PtCuO3 [Fd-3m]
functional: ML-DFT-r2SCAN
reflectance at the dip: 18 %

Pb2Al3IrZn3 [P-62m]
functional: ML-DFT-r2SCAN
reflectance at the dip: 58 %

Co3WTi4 [P4/mmm]
functional: ML-DFT-r2SCAN
reflectance at the dip: 51 %

Y3AuAg2Sn3 [P-62m]
functional: ML-DFT-r2SCAN
reflectance at the dip: 48 %

Sr5B10C3Se2 [R-3m]
functional: ML-DFT-r2SCAN
reflectance at the dip: 19 %

Al2Ta2MgY [P-3m1]
functional: ML-DFT-r2SCAN
reflectance at the dip: 49 %

Ir2Hf2Y [I4/mmm]
functional: ML-DFT-r2SCAN
reflectance at the dip: 38 %

Sn5Ag4Mg2Te2Se9 [I-42m]
functional: ML-r2SCAN+rVV10
reflectance at the dip: 26 %

RhNbTi2 [P4/mmm]
functional: ML-DFT-r2SCAN
reflectance at the dip: 50 %

PtNiCo [I4mm]
functional: ML-DFT-r2SCAN
reflectance at the dip: 63 %

Pt3RuPd3CoSr8 [Pmm2]
functional: ML-DFT-r2SCAN
reflectance at the dip: 40 %

Zn3Th4Si [P4/mmm]
functional: ML-DFT-r2SCAN
reflectance at the dip: 62 %

InPdYGe2 [I-4m2]
functional: ML-DFT-r2SCAN
reflectance at the dip: 50 %

Ce4Ag2Zn [R-3m]
functional: ML-DFT-r2SCAN
reflectance at the dip: 48 %

Ni2GaAl7HfO [F-43m]
functional: ML-DFT-r2SCAN
reflectance at the dip: 46 %

SnHfS2 [R-3m]
functional: ML-DFT-r2SCAN
reflectance at the dip: 32 %

Rh3Sr4 [I-43d]
functional: ML-DFT-r2SCAN
reflectance at the dip: 41 %

HfAu3Al4 [P4/mmm]
functional: ML-DFT-r2SCAN
reflectance at the dip: 49 %

Al3Se2 [R32]
functional: ML-DFT-r2SCAN
reflectance at the dip: 37 %

Pr4Y2Mg3Sc6S5 [R3m]
functional: ML-r2SCAN+rVV10
reflectance at the dip: 40 %

MgONb2Ga [I-42m]
functional: ML-DFT-r2SCAN
reflectance at the dip: 46 %

RhYSe [P-62m]
functional: ML-DFT-r2SCAN
reflectance at the dip: 37 %

PdSr2 [Fm-3m]
functional: ML-DFT-r2SCAN
reflectance at the dip: 29 %

Pd7CuIn7Sc19 [Cm]
functional: ML-DFT-r2SCAN
reflectance at the dip: 42 %

AuZn11Zr3Y2Sr [P4mm]
functional: ML-DFT-r2SCAN
reflectance at the dip: 46 %

CrIrSe4 [P-4m2]
functional: ML-r2SCAN+U
reflectance at the dip: 33 %

Sc3MgAu6Si4 [Imm2]
functional: ML-DFT-r2SCAN
reflectance at the dip: 49 %

ScPd4Al3 [I4/mmm]
functional: ML-DFT-r2SCAN
reflectance at the dip: 39 %

YBi6Ge2 [P4/mmm]
functional: ML-DFT-r2SCAN
reflectance at the dip: 70 %

Ni6CoGa3Mn2Zr12 [R3m]
functional: ML-DFT-r2SCAN
reflectance at the dip: 48 %

Sn2ZnTi [P4/nmm]
functional: ML-DFT-r2SCAN
reflectance at the dip: 54 %

W6Mg5Zr [Immm]
functional: ML-DFT-r2SCAN
reflectance at the dip: 51 %